Approximate values from a learned model for real and hypothetical materials (not simulated directly)

In5Nb11O30 in Pmm2 by ML-hybrid DFT (HSE06) => estimated energy gap 1.63 eV
CoNi6Cu in P4/mmm by ML-hybrid DFT (HSE06) => estimated energy gap 0.00 eV
MgGeBi2 in R-3m by ML-hybrid DFT (HSE06) => estimated energy gap 0.00 eV
BaGa2O4 in I41/amd by ML-hybrid DFT (HSE06) => estimated energy gap 4.77 eV